Surrogate-model predictions

When a tetragonal TiAlN2(001) [rock salt (100)]/cubic YSe(100) stack is calculated with surrogate r2SCAN+rVV10, the work of interfacial separation is 1.03 J/m^2. When a tetragonal CuGaSe2(110)/cubic Ag2O(110) stack is calculated with surrogate r2SCAN+rVV10, the work of interfacial separation is 1.23 J/m^2. We ran surrogate r2SCAN+rVV10 on Hf(0001) in contact with CuAl2-type Mo2B(101) (remark: this method has passed no lab check, and failed one on pairs that react) and found that its work of separation (WoS) is 4.85 J/m^2. We ran surrogate r2SCAN+rVV10 on a cubic Y2O3(110)/orthorhombic Gd3GaO6(110) stack and found that its work of interfacial separation is 1.8 J/m^2.